Estimated by a model fitted to DFT

{"formula": "ZB indium phosphide", "case": "defect pair of C incorporated on the In sublattice and Ga incorporated on the P sublattice", "xc": "ML-HSE06", "remark": "shallow levels aren't counted", "(-/0) charge transition level below the CBM [eV]": 0.48}
{"formula": "rutile TiO2", "sg": "P42/mnm", "case": "F on O's site next to Sb on Ti's site", "xc": "surrogate HSE06", "pair binding energy for neutral defects (energy released on pairing) [eV]": 0.12}
{"formula": "4H-silicon carbide", "sg": "P6_3mc, no. 186", "case": "defect pair of N incorporated on the C sublattice and an interstitial Cr atom", "xc": "ML-estimated HSE06", "remark": "shallow levels aren't counted", "(+/2+) charge transition level above the VBM [eV]": 1.57}
{"formula": "c-boron nitride", "case": "defect pair of S incorporated on the N sublattice and an interstitial Na atom", "xc": "ML-predicted HSE06", "remark": "shallow levels aren't counted", "(0/+) charge transition level above the VBM [eV]": 5.33}
{"formula": "monoclinic HZO", "sg": "Pc, no. 7", "case": "defect pair of As incorporated on the O sublattice and Ca incorporated on the Hf sublattice, ordered mixed crystal", "xc": "ML-predicted HSE06", "remark": "shallow levels aren't counted", "(+/3+) charge transition level above the VBM [eV]": 2.18}
{"formula": "wurtzite gallium nitride", "case": "defect pair of Mg incorporated on the Ga sublattice and a missing Ga atom", "xc": "ML-HSE06", "remark": "shallow levels aren't counted", "(3-/2-) charge transition level below the CBM [eV]": 1.06}
{"formula": "cubic indium oxide", "case": "defect pair of Sn incorporated on the In sublattice and an interstitial Li atom", "xc": "ML-estimated HSE06", "pair binding energy for neutral defects (energy released on pairing) [eV]": -0.35}
{"formula": "monoclinic hafnium oxide", "case": "defect pair of C incorporated on the O sublattice and an interstitial Co atom", "xc": "estimated HSE06", "remark": "shallow levels aren't counted", "(3+/5+) charge transition level above the VBM [eV]": 2.21}